Estimates from a network trained on simulations.

crystal & symmetry & case & functional & result \\
\hline
ordered Ba0.5Sr0.5Nb2O6 & P4/mmm, tetragonal & O vacancy hopping, ion charge: 2, path: the easiest & ML-r2SCAN on a learned potential's paths & migration barrier 0.72 eV \\
Ti3C2Cl2–ML WSSe (S side down) interface & - & - & ML-r2SCAN+rVV10 & unrelaxed work of separation 0.29 J/m² \\